Estimates, from a fitted model

Columns: ML-estimated band gap [eV]; ML-estimated bulk modulus [GPa]
AuBiSCl2, 1.8, 36.8
AlSnAgTe4, 0.9, 27.6
SrNFO3, 4.6, 42.3
HoVS4, 1.5, 61
BiOBr0.11N0.89, 2.0, 61
Al2Bi3Se7I, 1.2, 31.0
La0.04Nd1.96O3, 4.8, 137
LiCdAlO3, 4.4, 97
Sc2NCl3, 3.0, 35.6
Cu3PS2.3Se1.7, 1.9, 82
K2La2P2S9, 3.5, 27.5
AgC0.9Ti0.1NO, 3.3, 21.9
Co0.08Cr0.92SBr, 1.4, 20.1
Pr3P4Se3, 1.1, 77
rhombohedral Bi1.04Sb0.96Te3 [R-3m], 0.16, 38.6
AlLu2Cu3Se5, 1.9, 65
Rb2TeCl4I2, 1.9, 15.0
La1.8Ga0.2HgS4, 2.5, 61
Ca3WN4, 2.8, 85
PSbPt, 0.27, 189
K0.4Rb0.6EuPSe4, 1.9, 20.6
SnZr0.3Ti0.7Se3, 0.68, 32.3
InBi2Te4Cl, 0.61, 33.6
Li3AlV2O8, 3.4, 84